Approximate values: calculated results with some random noise added.

Method: approximate r²SCAN; property: segregation energy (from the interior of Ge); structure: Se in place of Ge or Si at the interface of Ge on Si(001) (1.69×10¹⁴ per cm²); value: -0.15 eV.
If you need the segregation energy (from the interior of GaN) for H_i at the AlN/GaN(0001) heterointerface (2.85·10¹⁴ at./cm²), approximate r²SCAN gives -0.03 eV.
This section concerns substitutional Sn on the Al or Ga site at the AlN/GaN(0001) heterointerface (2.85·10¹⁴ at./cm²), whose segregation energy (from the interior of AlN) in approximate r²SCAN is -0.24 eV.
This section concerns substitutional Sn on the Si site at the GaP/Si(001) interface (1.69·10¹⁴ at./cm²), whose segregation energy (from the interior of Si) in approximate r²SCAN is about -0.04 eV.
Modelling substitutional Cd on the Al or Ga site at the Al0.25Ga0.75N/GaN(0001) heterointerface (2.85·10¹⁴ at./cm²) with approximate HSE, one finds that the segregation energy (from the interior of GaN) is about 0.03 eV.
In approximate HSE, the segregation energy (from the interior of Si0.25Ge0.75) associated with substitutional Bi on Ge or Si sites at the Ge/Si0.25Ge0.75(001) interface (1.59·10¹⁴ at./cm²) (remark: the alloy is an ordered stand-in) is 0.0 eV.
